Provenance: each value below was estimated by a machine-learned model emulating the named method, and none was calculated or measured. Some random noise has been added.

When an Ag$_\text{Al}$-F$_\text{i}$ pair in θ-aluminum oxide (C2/m) is treated with ML-estimated HSE06, the complex binding energy (neutral defects, > 0 is attractive) is 1.1 eV.
For Ga on In's site next to Se on O's site in bixbyite In2O3 (Ia-3), ML-estimated HSE06 gives the binding energy of the complex (neutral pair from neutral constituents, energy cost of separating the pair) as 0.6 eV.
If you need the defect-pair binding energy for the 1NN complex of a single Ru adatom with one Zr atom adsorbed on the sheet in ML MoTe2 (remark: all defects neutral), ML-estimated HSE06 gives -0.6 eV.
System: Co on Zr's site next to Ta on Zr's site in monoclinic ZrO2 (P21/c); functional: ML-estimated HSE06; pairing energy (neutral pair from neutral constituents, energy cost of separating the pair): about 3.94 eV.
